These calculated values have been blurred a little, so none is exact

| Compound | System | Method | (-/2-) defect level above the top of the valence band [eV] |
|---|---|---|---|
| m-hafnia | lanthanum–tungsten complex (La_Hf–W_Hf) | approximate HSE | 4.64 |